# Output of a DFT surrogate

formula & method & remark & Schottky barrier height for electrons [eV] \\
\hline
aluminum (111)/zirconium trisulfide monolayer & ML-r2SCAN+rVV10 with HSE06 band edges & this method failed a lab check & 0.08 \\